# Surrogate-model predictions for materials that may not exist (not first-principles results)

We ran ML-r2SCAN meta-GGA on La6In14Ru2PtAu8 (space group P1) and found that its minimum unscreened plasma energy over polarizations is 1.95 eV. When triclinic NiZnMg2O4 (space group P1) is calculated with ML-r2SCAN meta-GGA, the birefringence is 0.023. When tetragonal ThSrLi2F8 (space group I-4m2) is calculated with ML-r2SCAN meta-GGA, the predicted energy gap including spin-orbit interaction is 7.65 eV. We ran ML-r2SCAN meta-GGA on monoclinic Ag2CeCs2Te4 (space group C2/m) and found that its r2SCAN band gap without spin-orbit coupling is 0.24 eV.